Values estimated by a neural network for materials that may not exist (not simulated directly).

ML-r²SCAN run on Sc2MgNi5Si2 [Pmm2] finished: ρλ along the most favorable axis = 8.4 ×10⁻¹⁶ Ω m²